Surrogate-model predictions

We ran estimated r²SCAN+rVV10 on a film of TmMg(110) [Pm-3m] on ScAuSn(110) [F-43m] (remark: this method failed a lab check: work of separation) and found that its work of separation is 2.6 J/m^2.
When a film of Ti₈C₅(0001) [R-3m] on Ni(111) [Fm-3m] is calculated with estimated r²SCAN+rVV10, the work of separation is 5.2 J/m^2.
When P63/mmc Ru(0001) on C2/m Y2Si2O7(110) is calculated with estimated r²SCAN+rVV10 (remark: this method failed a lab check: work of separation), the work of separation is 1 J/m^2.
We ran estimated r²SCAN+rVV10 on R-3m Sr3V2O8(0001) on P63/mmc GaS(0001) and found that its work of separation is 0.3 J/m^2.